| Compound | Symmetry | Case | Theory | Remark | Result |
|---|---|---|---|---|---|
| SSr2Te | P21 | (102) slab | ML-r2SCAN+rVV10 | - | ionization potential 4.5 eV |
| cubic rubidium calcium fluoride (110)/trigonal silica(10-11) interface, fit 2 | - | - | ML-r2SCAN+rVV10 with HSE06 band edges | - | valence offset (film less substrate) -0.4 eV |
| AlGaSb2(001)/PdCoO2 interface | - | - | ML-r2SCAN with HSE06 band edges | this method failed a lab check | electron barrier 0.6 eV |
| Ir6TiZr | P4/nbm | - | ML-DFT-r2SCAN | - | plasma frequency 5.6 eV |
| non-crystalline 36.1In2O3·35.4PbO·28.6GeO2 | - | - | ML-r2SCAN+rVV10 | a learned potential made the glass | density 6.7 g/cm³ |
| C10H18F6N4Si | R-3 | - | ML-r2SCAN+rVV10 and HSE06 | - | electronic permittivity 2.3 |
| P21/c Pb2O3(10-1) on P63/mmc SrAgP(10-12) | - | - | ML-r2SCAN+rVV10 with HSE06 band edges | - | valence offset (film less substrate) -1.9 eV |
| FrHfSe2F | P21/m | F migration by the vacancy mechanism, charge: -1, path: the easiest | ML-r2SCAN+rVV10 on a learned potential's paths | - | migration barrier 0.9 eV |
| germanium(111)/Ta2Co interface | - | - | ML-r2SCAN with HSE06 band edges | this method failed a lab check | electron barrier 0.6 eV |
| Be2H6Mg | P21 | - | ML-DFT-r2SCAN | - | mean electron effective mass 0.7 electron masses |
| Ga3PtSr2 | C2/c | - | ML-DFT-r2SCAN | - | estimated band gap 0.0 eV |
| LaAl0.75Sc0.25O3/lanthanum aluminate heterostructure on NdGaO3(001) | - | - | an ML model of a dielectric-dependent hybrid with spin–orbit coupling | this method failed a lab check | electron barrier from the first layer into the second -0.5 eV |